{"compound": "SrSe", "space_group": "Fm3̄m, No. 225", "system": "temperature: 300", "method": "ML-r²SCAN", "mean lattice thermal conductivity with one isotope of each element at 300 K by the Boltzmann equation in r2SCAN [W/(m K)]": 16.2}
{"compound": "Cs4SnF3", "space_group": "I-43m", "system": "at 300 K", "method": "ML-r²SCAN", "isotopically pure lattice thermal conductivity [W/(m K)]": 0.55}
{"compound": "CuZnBTe₃", "space_group": "Cm, No. 8", "method": "ML-r2SCAN+rVV10", "mean lattice thermal conductivity with one isotope of each element at 300 K by the Boltzmann equation in r2SCAN [W/(m K)]": 9.2}
{"compound": "K₂Ga₂BiSbO₇", "space_group": "P3̄m1, No. 164", "system": "evaluated at temperature T = 300 K", "method": "ML-r²SCAN", "isotopically pure lattice thermal conductivity [W/(m K)]": 1.89}
{"compound": "Na3NdO3", "space_group": "R-3", "system": "temperature: 300", "method": "ML-r²SCAN", "mean lattice thermal conductivity with one isotope of each element at 300 K by the Boltzmann equation in r2SCAN [W/(m K)]": 3.7}
{"compound": "RbCoTiS₃", "space_group": "C2, No. 5", "system": "evaluated at temperature T = 300 K", "method": "ML-r²SCAN", "isotopically pure lattice thermal conductivity [W/(m K)]": 1.52}
{"compound": "LiAgCdSnSe₂S₂", "space_group": "C2, No. 5", "system": "temperature: 300", "method": "ML-r²SCAN", "mean lattice thermal conductivity with one isotope of each element at 300 K by the Boltzmann equation in r2SCAN [W/(m K)]": 1.42}
{"compound": "MgSi₂SnF₆", "space_group": "Amm2, No. 38", "method": "ML-r²SCAN", "mean lattice thermal conductivity with one isotope of each element at 300 K by the Boltzmann equation in r2SCAN [W/(m K)]": 1.90}
{"compound": "Rb₃Al₂Zn₃As₅", "space_group": "P4₂/m, No. 84", "system": "evaluated at temperature T = 300 K", "method": "ML-r2SCAN+rVV10", "isotopically pure lattice thermal conductivity [W/(m K)]": 1.56}
{"compound": "Ba7SrTe5PtSe2", "space_group": "Immm", "system": "at 300 K", "method": "ML-r²SCAN", "isotopically pure lattice thermal conductivity [W/(m K)]": 3.20}
{"compound": "NaSrSb", "space_group": "R3̄c, No. 167", "method": "ML-r2SCAN+rVV10", "mean lattice thermal conductivity with one isotope of each element at 300 K by the Boltzmann equation in r2SCAN [W/(m K)]": 2.44}
{"compound": "LaTcAs₂P", "space_group": "P2₁, No. 4", "system": "temperature: 300", "method": "ML-r²SCAN", "mean lattice thermal conductivity with one isotope of each element at 300 K by the Boltzmann equation in r2SCAN [W/(m K)]": 3.6}
{"compound": "MnB₄S₇", "space_group": "Pmn2₁, No. 31", "system": "evaluated at temperature T = 300 K", "method": "ML-r²SCAN", "isotopically pure lattice thermal conductivity [W/(m K)]": 10.7}
{"compound": "RbGa₃S₄", "space_group": "P2₁/m, No. 11", "system": "temperature: 300", "method": "ML-r2SCAN+rVV10", "mean lattice thermal conductivity with one isotope of each element at 300 K by the Boltzmann equation in r2SCAN [W/(m K)]": 1.74}
{"compound": "Lu2HfS5", "space_group": "C2/m", "system": "temperature: 300", "method": "ML-r2SCAN+rVV10", "mean lattice thermal conductivity with one isotope of each element at 300 K by the Boltzmann equation in r2SCAN [W/(m K)]": 5.8}
{"compound": "olivine-type MgAl₂S₄", "system": "evaluated at temperature T = 300 K", "method": "ML-r²SCAN", "isotopically pure lattice thermal conductivity [W/(m K)]": 5.7}
{"compound": "TiFeRhGa", "space_group": "F-43m", "system": "at 300 K", "method": "ML-r²SCAN", "isotopically pure lattice thermal conductivity [W/(m K)]": 23.7}
{"compound": "ordered MgSn₀.₅Ge₀.₅P₂", "space_group": "C2/c, No. 15", "method": "ML-r²SCAN", "mean lattice thermal conductivity with one isotope of each element at 300 K by the Boltzmann equation in r2SCAN [W/(m K)]": 13.5}
{"compound": "ZnGa₂S₄", "space_group": "I4̄, No. 82", "method": "ML-r²SCAN", "mean lattice thermal conductivity with one isotope of each element at 300 K by the Boltzmann equation in r2SCAN [W/(m K)]": 15.1}
{"compound": "Ba3In2Te4", "space_group": "P-3m1", "system": "at 300 K", "method": "ML-r2SCAN+rVV10", "isotopically pure lattice thermal conductivity [W/(m K)]": 1.24}
{"compound": "NaBa₃LuO₆", "space_group": "R3m, No. 160", "system": "evaluated at temperature T = 300 K", "method": "ML-r²SCAN", "isotopically pure lattice thermal conductivity [W/(m K)]": 2.66}
{"compound": "Ba₂MgSi₂O₇", "space_group": "C2/c, No. 15", "system": "evaluated at temperature T = 300 K", "method": "ML-r²SCAN", "isotopically pure lattice thermal conductivity [W/(m K)]": 3.3}
{"compound": "Bi₂FeInO₆", "space_group": "R3, No. 146", "system": "evaluated at temperature T = 300 K", "method": "ML-r2SCAN+U", "isotopically pure lattice thermal conductivity [W/(m K)]": 2.99}
{"compound": "Ag₂HgSnSe₄", "space_group": "I4̄, No. 82", "system": "temperature: 300", "method": "ML-r²SCAN", "mean lattice thermal conductivity with one isotope of each element at 300 K by the Boltzmann equation in r2SCAN [W/(m K)]": 0.34}